Surrogate-model predictions

Crystal	Functional	Interfacial work of separation [J/m²]
film of Cu$_{3}$TaSe$_{4}$ (110) [P$\bar{4}$3m] on SiGe (110) [F$\bar{4}$3m]	estimated r2SCAN+rVV10	1
film of BaSrTi$_{2}$O$_{6}$ (100) [I4mm] [perovskite (110)] on SiGe (110) [F$\bar{4}$3m]	estimated r2SCAN+rVV10	1.6
film of ZrGe$_{2}$ (010) [Cmcm] on YSi$_{2}$ (101) [I4$_{1}$/amd]	estimated r2SCAN+rVV10	2.4
film of LuPO$_{4}$ (100) [I4$_{1}$/amd] on Te (10$\bar{1}$0) [P3$_{1}$21]	estimated r2SCAN+rVV10	0.3